Estimated by a model fitted to DFT

| Crystal | System | Method | Result |
|---|---|---|---|
| 4H-SiC | complex of a chlorine atom occupying a silicon site and substitutional gallium on the silicon sublattice | surrogate HSE06 | binding energy (positive if they attract) (Fermi level at the conduction band's bottom) -0.14 eV |
| polar orthorhombic HfO2 | first-neighbour pair formed by a single P atom replacing O and substitutional Al on the Hf site | estimated HSE06 | neutral complex dissociation energy 3.03 eV |
| Al2O3 | Si atom at an interstitial site [+2], corundum | surrogate r2SCAN | long-range migration barrier 2.64 eV |